crystal	symmetry	case	functional	remark	result
Cr₉Ti₄Sc₈Th₈N₃ (20-21) surface	P6₃/mmc	-	ML-DFT (r2SCAN)	-	γ_surf 1.5 J/m2
Nb₈BaO₁₄ (311) surface	Pbam	from the bulk band edges	ML-hybrid DFT (HSE06)	-	ionisation energy 5.1 eV
NbZr₂N₃	P-3m1	-	ML-DFT (r2SCAN)	-	incompressibility 281 GPa
WPdSr₂O₆	C2/m	-	ML-r²SCAN+U and HSE06	-	εs 16
NiK₂O₂	P-3m1	-	ML-r²SCAN+U	-	enthalpy of formation -1.3 eV atom⁻¹
Co₁₃Rh₂ (-113) surface	P-1	-	ML-DFT (r2SCAN)	-	electron work function 5.0 eV
NbLaGe	P2₁3	-	ML-DFT (r2SCAN)	-	predicted VBM–CBM gap 0.0 eV
MoSi₂(110)/single-layer GeSe	-	-	ML-r²SCAN+rVV10	-	unrelaxed work of adhesion 1.4 J/m2
BaAuCrTe3	P21/m	-	ML-r²SCAN+rVV10	-	predicted VBM–CBM gap 0.0 eV
Pt₃Fe₂	P4/mmm	-	ML-DFT (r2SCAN)	-	plasma frequency ωp 6.1 eV
NbLi₃O₄	P4₁22	-	ML-DFT (r2SCAN)	-	incompressibility 93 GPa
melt-quenched amorphous tungsten-nitrogen (90 at.% W and 10 at.% N)	-	-	ML-DFT (r2SCAN)	a learned potential made the glass	formation energy 0.3 eV atom⁻¹
Zn₂AuAg₅ (100) surface	Pbam	-	ML-DFT (r2SCAN)	-	γ_surf 1.0 J/m2
Nb35Si3Ge21Mo5	P-6m2	neutral Ge vacancy, Ge-rich	ML-DFT (r2SCAN)	-	formation energy E_f 2.6 eV
Os(0001)/single-layer GaS	-	-	ML-r²SCAN+rVV10 with HSE06 band edges	this method failed a lab check	φBn 0.8 eV
SrSe(100) [Fm-3m]/Ba₃P₄(110) [Fdd2] heterostructure	-	-	ML-r²SCAN+rVV10 with HSE06 band edges	-	valence band discontinuity ΔEv (positive if higher in SrSe) -1.2 eV
MnCa₅Te₆	C2/m	-	ML-r²SCAN+U	-	orientation-averaged linear expansion coefficient α(300 K) 16 ppm/K
Cu	Fm-3m	dilute Ru solute	ML-DFT (r2SCAN)	-	ΔH_sol (elemental solute reference) 1.1 eV
Tl₂Al₃Ge₃As₁₁	I-4m2	-	ML-r²SCANh	-	εs 17
Mn₃Pb₂O₈	C2/m	-	ML-hybrid DFT (HSE06)	-	high-frequency dielectric constant 5.9
amorphous Y41Al23Cu23Si13 oxide	-	-	ML-DFT (r2SCAN)	a learned potential made the glass	DC dielectric constant 13
KIr4Al3Sn	P4/nmm	(112) surface	an ML model of the study of adsorption in HSE06 (starting from r²SCAN's structures)	-	ΔE_N* (HSE06) -0.2 eV
YTe on top of Ga₂AsP(001)	-	-	ML-r²SCAN with HSE06 band edges	this method failed a lab check	φBn 1.0 eV
Ga2SiGe2B4S15	P-1	-	ML-r²SCAN+rVV10	-	CBM effective mass 1.0 m_0